Estimated by a model fitted to DFT

Si, oxygen–nickel complex (O_i–Ni_i)
functional: surrogate DFT-HSE06
binding energy (Fermi level at the conduction band minimum, > 0 is attractive): 0.36 eV